1. β-Ga$_{2}$O$_{3}$(001) covered by LaIr$_{5}$: ML-r²SCAN with HSE06 band edges (remark: this method failed a lab check) barrier height Φ$_{Bn}$ 0.37 eV
2. GaN(10-10) covered by TiAl: ML-r²SCAN with HSE06 band edges (remark: this method failed a lab check) barrier height Φ$_{Bn}$ 0.63 eV
3. SiGe(001) covered by Au: ML-r²SCAN with HSE06 band edges (remark: this method failed a lab check) barrier height Φ$_{Bn}$ 0.81 eV
4. InAlP$_{2}$(001) covered by VNi$_{2}$Ga: ML-r²SCAN with HSE06 band edges (remark: this method failed a lab check) barrier height Φ$_{Bn}$ 0.95 eV
5. GaAs(001) covered by IrGa: ML-r²SCAN with HSE06 band edges (remark: this method failed a lab check) barrier height Φ$_{Bn}$ 0.65 eV
6. NbIr3 on AlGaN2(10-10): ML-r²SCAN with HSE06 band edges (remark: this method failed a lab check) barrier height Φ$_{Bn}$ 2.07 eV
7. α-Ga$_{2}$O$_{3}$(0001) covered by RhSn$_{2}$: ML-r²SCAN with HSE06 band edges (remark: this method failed a lab check) barrier height Φ$_{Bn}$ 1.50 eV
8. Ni2Si on AlN(0001): ML-r²SCAN with HSE06 band edges (remark: this method failed a lab check) barrier height Φ$_{Bn}$ 2.72 eV
9. Pd5In3 on Si(110): ML-r²SCAN with HSE06 band edges (remark: this method failed a lab check) barrier height Φ$_{Bn}$ 0.62 eV
10. H-terminated diamond(001) covered by VCoSi: ML-r²SCAN with HSE06 band edges (remark: this method failed a lab check) barrier height Φ$_{Bn}$ 4.91 eV
11. Ca5Si3 on 3C-SiC(001): ML-r²SCAN with HSE06 band edges (remark: this method failed a lab check) barrier height Φ$_{Bn}$ 0.46 eV
12. AuCu3 on CdTe(001): ML-r²SCAN with HSE06 band edges (remark: this method failed a lab check) barrier height Φ$_{Bn}$ 0.38 eV